A fitted model's guesses for known or invented materials:

crystalline Hf3BaN4/a-HfSiO4 stack, interfacial oxygen 7 nm⁻² by ML-DFT-r2SCAN (remark: a learned potential made the glass; this method failed a lab check) -> effective metal work function 4.26 eV
Sc3Fe on amorphous SiO2 by ML-DFT-r2SCAN (remark: a learned potential made the glass; this method failed a lab check) -> effective metal work function 3.28 eV
crystalline Cr3HfN4/a-ZrO2 stack, interfacial oxygen 4.5 nm⁻² by ML-DFT-r2SCAN (remark: a learned potential made the glass; this method failed a lab check) -> effective metal work function 4.69 eV
W3Ti on amorphous Al2O3 by ML-DFT-r2SCAN (remark: a learned potential made the glass; this method failed a lab check) -> effective metal work function 3.87 eV
Be3V/a-HfO2 stack by ML-DFT-r2SCAN (remark: a learned potential made the glass; this method failed a lab check) -> effective metal work function 3.64 eV
Cr3Ru/a-HfO2 stack, interfacial oxygen 7 nm⁻² by ML-DFT-r2SCAN (remark: a learned potential made the glass; this method failed a lab check) -> effective metal work function 4.64 eV
Sc3Cu on amorphous ZrO2 by ML-DFT-r2SCAN (remark: a learned potential made the glass; this method failed a lab check) -> effective metal work function 3.60 eV
largely disordered Mg on amorphous Al2O3 by ML-DFT-r2SCAN (remark: a learned potential made the glass; this method failed a lab check) -> effective metal work function 3.30 eV
Zr3Ni on amorphous HfO2 with 4.5 O/nm² between them by ML-DFT-r2SCAN (remark: a learned potential made the glass; this method failed a lab check) -> effective metal work function 3.56 eV
crystalline Ni3Ti/a-HfO2 stack, interfacial oxygen 7 nm⁻² by ML-DFT-r2SCAN (remark: a learned potential made the glass; this method failed a lab check) -> effective metal work function 4.51 eV
Ni3Cu/a-ZrO2 stack by ML-DFT-r2SCAN (remark: a learned potential made the glass; this method failed a lab check) -> effective metal work function 4.30 eV
crystalline TcSb/a-Al2O3 stack by ML-DFT-r2SCAN (remark: a learned potential made the glass; this method failed a lab check) -> effective metal work function 4.66 eV